Surrogate-model predictions

4H-SiC, carbon self-interstitial paired with titanium on the silicon site / estimated HSE (remark: shallow levels aren't counted) / (+2/+1) double donor level above the valence band 0.94 eV
m-HfO$_2$, beryllium on the hafnium site paired with silver on the hafnium site / estimated HSE (remark: shallow levels aren't counted) / (−4/−5) transition level above the valence band 2.75 eV
α-quartz SiO$_2$, selenium on the oxygen site paired with magnesium on the silicon site / ML-HSE (remark: shallow levels aren't counted) / (+2/+1) double donor level above the valence band 1.87 eV
InGaZnO4 (space group P2/m), vacancy of Ga next to a vacancy of In, an ordered alloy / surrogate HSE (remark: shallow levels aren't counted) / (−2/−3) triple acceptor level above the valence band 1.69 eV
AlN, tellurium on the nitrogen site paired with carbon on the aluminum site / ML-HSE / binding energy of the complex (C$_{Al}^{-3}$ + Te$_{N}^{-1}$ → (C$_{Al}$–Te$_{N}$)$^{-4}$, energy released on pairing) 4.5 eV
In$_2$O$_3$ (space group Ia$\bar{3}$, No. 206), carbon interstitial migration, bixbyite, q=0 / ML-predicted HSE / migration barrier 2.22 eV
ZnSe, hafnium interstitial migration, q=+4 / ML-HSE / migration barrier 1.82 eV
GaP, phosphorus self-interstitial paired with boron on the gallium site / ML-HSE (remark: shallow levels aren't counted) / (+2/+1) double donor level above the valence band 0.11 eV
GaSb, zirconium interstitial migration, q=+1 / surrogate HSE / migration barrier 1.8 eV
ZnO, zinc self-interstitial paired with aluminum on the zinc site / ML-estimated HSE / binding energy of the complex (Al$_{Zn}^{+1}$ + Zn$_{i}^{+2}$ + 2 e⁻ → (Al$_{Zn}$–Zn$_{i}$)$^{+1}$, energy released on pairing) -0.68 eV
m-ZrO$_2$, titanium on the zirconium site paired with lithium on the zirconium site / ML-HSE / binding energy of the complex (Fermi level at the conduction band minimum, energy released on pairing) -0.5 eV
ZnTe (space group F-43m), C on Te's site next to interstitial N / surrogate HSE / binding energy of the complex (C$_{Te}^{-2}$ + N$_{i}^{0}$ → (C$_{Te}$–N$_{i}$)$^{-2}$, energy released on pairing) 0.66 eV
alpha-Al2O3 (space group R-3c), Ge on Al's site next to Sr on Al's site / ML-HSE (remark: shallow levels aren't counted) / (0/−2) transition level above the valence band 6.05 eV
SnO (space group P4/nmm, No. 129), molybdenum interstitial migration, tetragonal, q=+2 / surrogate r²SCAN / migration barrier 1.01 eV
InP, cobalt interstitial defect paired with carbon on the indium site / ML-predicted HSE (remark: shallow levels aren't counted) / (+3/+2) triple donor level above the valence band 0.13 eV
Si, oxygen interstitial defect paired with silver at a substitutional site / surrogate HSE (remark: shallow levels aren't counted) / (+1/0) donor level above the valence band 0.3 eV